* cubic Ga3AlN4 in P-43m, cubic, silicon substitutional on nitrogen (Si(N)): ML-DFT-HSE06 (remark: further charges may be stable) ε(0/-1) − E_v 2.42 eV
* TiSi(210) grown on PbI2(0001) [4H polytype]: ML-r2SCAN+rVV10 (remark: this method failed a lab check) work of interfacial separation 0.35 J/m²
* rhombohedral CdAlSbS in R3m, rhombohedral, carbon substitutional on sulfur (C(S)): ML-r2SCAN+rVV10 with HSE06 band edges (remark: further charges may be stable) ε(0/-1) − E_v 0.08 eV
* non-crystalline Al17.1Ta14.7Sr7O44.7N16.5: ML-DFT-HSE06 (remark: a learned potential made the glass) predicted gap with tail states 3.81 eV